Q: What does ML-r2SCAN+rVV10 give for KZnScTe3 (Cmcm) (at a temperature of 300 K)?
A: The isotopically pure lattice thermal conductivity is 1.32 W/(m K).

Q: What does ML-DFT (r2SCAN) give for a (010)-oriented surface of PdCoB3 (Cmcm)?
A: The work function is 4.91 eV.

Q: What does ML-hybrid DFT (HSE06) give for a manganese substitutional on selenium (Mn(Se)) in Cd2P4SeO15 (I4) (remark: further charges may be stable)?
A: The transition level above valence band (+1/0) is 0.36 eV.

Q: What does ML-DFT (r2SCAN) give for ordered KBa0.5Sr0.125Ca0.375H3 (P21/c)?
A: The hole mass is 3.22 m_e.

Task: estimate the ML-DFT (r2SCAN) result for NiPd7 (Fm-3m).
Answer: shear modulus 57 GPa

Q: What does ML-r2SCANh give for ordered Hg0.25Zn0.75SiAs2 (P-4)?
A: The static dielectric constant is 13.0.

Task: estimate the ML-DFT (r2SCAN) result for a neutral silicon vacancy (V(Si)) in NaSc7HfSi9 (Cmcm) (under silicon-rich conditions).
Answer: formation energy 1.74 eV

Task: estimate the ML-DFT (r2SCAN) result for a (010)-oriented surface of InGa2N3 (Cmc21).
Answer: ionization energy 5.63 eV

Q: What does ML-hybrid DFT (HSE06) give for the (001) surface of Y10S19 (P42/n) (from the bulk band edges)?
A: The ionization energy is 6.18 eV.

Q: What does ML-r2SCAN+rVV10 give for a two-layer WAgTe3 slab (remark: this method failed a lab check)?
A: The work of separation is 0.353 J/m².

Q: What does ML-r2SCAN+rVV10 with HSE06 band edges give for P21/c XeF4(10-2) on F-43m CdTe(100)?
A: The valence offset (film less substrate) is -2.73 eV.

Q: What does ML-hybrid DFT (HSE06) give for a (101)-oriented surface of BaBr2·H2O (Pnma) (from the bulk band edges)?
A: The ionization energy is 7.25 eV.

Task: estimate the ML-r2SCAN on a learned potential's paths result for oxygen vacancy migration in Bi2SnO6 (P312) (ion charge: -2, path: the easiest).
Answer: migration barrier 0.84 eV

Task: estimate the ML-r2SCAN+rVV10 result for amorphous Ge12Si42Se5S41 (remark: a learned potential made the glass).
Answer: density 2.54 g/cm³

Task: estimate the ML-r2SCAN with HSE06 band edges result for a gallium self-interstitial (Ga(i)) in ordered Ga0.75Al0.25P (P-43m) (remark: further charges may be stable).
Answer: transition level above valence band (+1/0) 2.26 eV

Task: estimate the ML-r2SCAN+rVV10 with HSE06 band edges result for the CaI2(0001) (P-3m1)/YTaO4(001) (P2/c) heterojunction.
Answer: valence offset (film less substrate) 1.62 eV

Task: estimate the ML-r2SCAN+U and HSE06 result for Sr3Fe2NiF17 (P-1).
Answer: electronic permittivity 2.81

Q: What does ML-DFT (r2SCAN) give for the AlP(001)/YB2 interface?
A: The interface energy is 0.63 J/m².

Task: estimate the ML-hybrid DFT (HSE06) result for a (101)-oriented surface of CaNiMnO(PO4)2 (Pnma) (from the bulk band edges).
Answer: ionization energy 7.92 eV

Task: estimate the ML-DFT (r2SCAN) result for huntite-type NdGa3(BO3)4 (remark: 4f levels left out).
Answer: estimated band gap 5.48 eV

Q: What does ML-DFT (r2SCAN) give for amorphous Ge12As11Se77 (remark: a learned potential made the glass)?
A: The static dielectric constant is 8.6.

Q: What does ML-r2SCAN+U give for C40H32N2O4 (I212121) (remark: without LO-TO splitting)?
A: The highest zone-center phonon is 3232 cm⁻¹.

Q: What does ML-DFT (r2SCAN) give for the (103) surface of Ir2FeSb (I4/mmm)?
A: The work function is 4.57 eV.

Task: estimate the ML-r2SCAN+rVV10 result for amorphous 31.9Ta2O5·58.2HfO2·9.9Al2O3 (remark: a learned potential made the glass).
Answer: density 7.94 g/cm³

Q: What does ML-DFT (r2SCAN) give for a neutral tin vacancy (V(Sn)) in RhSn2 (Fddd) (under tin-rich conditions)?
A: The formation energy is 1.34 eV.

Q: What does ML-DFT (r2SCAN) give for PbTiO3 (I4/m)?
A: The electronic permittivity is 5.30.

Task: estimate the ML-DFT (r2SCAN) result for amorphous Ge22Si8Sb17Te53 (remark: a learned potential made the glass).
Answer: static dielectric constant 28.3

Task: estimate the ML-r2SCAN+rVV10 result for amorphous 66ZrO2·27.7SiO2·6.4La2O3 (remark: a learned potential made the glass).
Answer: density 4.83 g/cm³

Q: What does ML-r2SCAN+rVV10 with HSE06 band edges give for Zn(0001) on Sr2TiO4(001) (K2NiF4 structure)?
A: The electron barrier is 0.60 eV.

Q: What does ML-r2SCAN+rVV10 give for amorphous Si67P18Mg15 oxide (remark: a learned potential made the glass)?
A: The formation energy is -2.85 eV/atom.

Task: estimate the ML-r2SCAN with HSE06 band edges result for a carbon substitutional on oxygen (C(O)) in GaGeO3 (P-31m) (remark: further charges may be stable).
Answer: transition level above valence band (0/-1) 2.53 eV

Task: estimate the ML-hybrid DFT (HSE06) result for V2Br3 (R-3c).
Answer: estimated band gap 3.14 eV